Surrogate-model predictions

Pna2$_{1}$ ZnCl$_{2}$(100) covered by Fm-3m TaC(100) by ML-predicted r2SCAN+rVV10 (remark: this method failed a lab check: work of separation) -> work of separation per unit area 0.9 J/m²
Rh(111) on B-ended Mo2B(001) (CuAl2 structure) by ML-predicted r2SCAN+rVV10 (remark: this method has passed no lab check, and failed one on pairs that react) -> interface separation energy 5 J/m²
C2/m CoGe(100) covered by Pm-3m FeRh(111) by ML-predicted r2SCAN+rVV10 -> work of separation per unit area 4 J/m²
film of RuAl(110) on Si-ended RuSi(111) (caesium chloride type) by ML-predicted r2SCAN+rVV10 (remark: this method has passed no lab check, and failed one on pairs that react) -> interface separation energy 3.9 J/m²
P-6m2 WC(10-10) covered by Pm-3m HoRh(111) by ML-predicted r2SCAN+rVV10 -> work of separation per unit area 3.9 J/m²
Ce(001) on MoN-ended MoN(11−20) (δ-MoN structure) by ML-predicted r2SCAN+rVV10 (remark: this method has passed no lab check, and failed one on pairs that react) -> interface separation energy 3.6 J/m²
C2/c GdNbO$_{4}$(110) covered by Pnma IrSi(101) by ML-predicted r2SCAN+rVV10 (remark: this method failed a lab check: work of separation) -> work of separation per unit area 1.2 J/m²
film of Al$_{3}$Sc(111) on SrMoO$_{4}$(001) (scheelite type) by ML-predicted r2SCAN+rVV10 (remark: this method failed a lab check: a work of adhesion's change between two substrates) -> interface separation energy 0.9 J/m²
Pm-3m ZrRh$_{3}$(100) covered by Pm-3m Sc$_{3}$InN(100) by ML-predicted r2SCAN+rVV10 -> work of separation per unit area 4.3 J/m²
Pm-3m RbCaF$_{3}$(110) covered by Fm-3m TbTe(100) by ML-predicted r2SCAN+rVV10 (remark: this method failed a lab check: work of separation) -> work of separation per unit area 0.6 J/m²
R3c Ag$_{3}$AsS$_{3}$(11-20) covered by Im-3m Nb(100) by ML-predicted r2SCAN+rVV10 (remark: this method failed a lab check: work of separation) -> work of separation per unit area 3.6 J/m²
C2/c Ta$_{2}$O$_{5}$(100) covered by I4/mcm Mo$_{5}$Si$_{3}$(101) by ML-predicted r2SCAN+rVV10 (remark: this method failed a lab check: work of separation) -> work of separation per unit area 1.8 J/m²
P6$_{3}$/mmc Tm(0001) covered by Fm-3m NdTe(100) by ML-predicted r2SCAN+rVV10 -> work of separation per unit area 1.6 J/m²
P-6m2 MoP(0001) covered by Cmcm ZrSi$_{2}$(010) by ML-predicted r2SCAN+rVV10 -> work of separation per unit area 5.3 J/m²
Fm-3m YSb(100) covered by I-43m Pd$_{16}$S$_{7}$(110) by ML-predicted r2SCAN+rVV10 -> work of separation per unit area 2 J/m²
Ia-3d Y$_{3}$Al$_{5}$O$_{12}$(110) covered by Pm-3m HoRh(110) by ML-predicted r2SCAN+rVV10 (remark: this method failed a lab check: work of separation) -> work of separation per unit area 2.3 J/m²
I4/mmm Na$_{4}$OI$_{2}$(001) covered by P4/mbm KAlF$_{4}$(001) by ML-predicted r2SCAN+rVV10 -> work of separation per unit area 0.1 J/m²
P6/mmm ThNi$_{2}$(0001) covered by Cmcm CaAg(001) by ML-predicted r2SCAN+rVV10 -> work of separation per unit area 2.5 J/m²
Sr(111) on NiGe(011) (MnP structure) by ML-predicted r2SCAN+rVV10 (remark: this method has passed no lab check, and failed one on pairs that react) -> interface separation energy 2 J/m²
Fd-3m Ge(100) covered by Fd-3m YPt$_{2}$(111) by ML-predicted r2SCAN+rVV10 (remark: this method failed a lab check: work of separation) -> work of separation per unit area 2.7 J/m²
Pm-3m CsBr(110) covered by I-4 ZnIn$_{2}$Te$_{4}$(100) by ML-predicted r2SCAN+rVV10 -> work of separation per unit area 0.2 J/m²
Aem2 Bi2TeO5(100) on Fm-3m AgCl(100) by ML-predicted r2SCAN+rVV10 -> work of separation per unit area 0.5 J/m²
I4/mmm BaO$_{2}$(110) covered by Fm-3m Co$_{2}$FeAl(111) by ML-predicted r2SCAN+rVV10 (remark: this method failed a lab check: work of separation) -> work of separation per unit area 2.9 J/m²
P-4m2 Si3Ge(112) [diamond structure (110)] on R-3 TiNb3O6(10-11) by ML-predicted r2SCAN+rVV10 -> work of separation per unit area 1.8 J/m²